Estimated by a model fitted to DFT

Compound	Theory	Remark	Ideal work of separation [J/m²]
CuPd(110) on TiB(101) (FeB structure)	estimated r2SCAN+rVV10	this method has passed no lab check, and failed one on pairs that react	3.7
NiSb2(101)/Y4C5(010) interface	estimated r2SCAN+rVV10	-	1.9
HfO2(011) [Pbca]/BeSe(110) interface	estimated r2SCAN+rVV10	-	1.7
MnIr(110)/Ir3Si(001) interface	estimated r2SCAN+rVV10	-	5.9
MoP(10-11)/TiRu(110) interface	estimated r2SCAN+rVV10	-	4.4
Cu2ZnSnS4(100)/BeSe(110) interface	estimated r2SCAN+rVV10	-	0.6
Li2O(111)/SiS2(100) interface	estimated r2SCAN+rVV10	-	0.2
cubic CsPbBr3(110)/Na2HgO2(001) interface	estimated r2SCAN+rVV10	-	0.2
MoSi2(001)/FeSi(110) interface	estimated r2SCAN+rVV10	this method failed a lab check: work of separation	3.5
Fm-3m Co2FeAl(111) on P63/mmc Zr(0001)	estimated r2SCAN+rVV10	-	4.7
TaSe3(001)/TaAs(001) interface	estimated r2SCAN+rVV10	-	2.7
hexagonal Co(0001)/Ba3As2O8(0001) interface	estimated r2SCAN+rVV10	this method failed a lab check: work of separation	0.4